Surrogate-model predictions

At the ML-predicted DFT-HSE06 level, Co diffusing interstitially in CSi (No. 186) (4H, q=0) shows a migration barrier of 1.19 eV.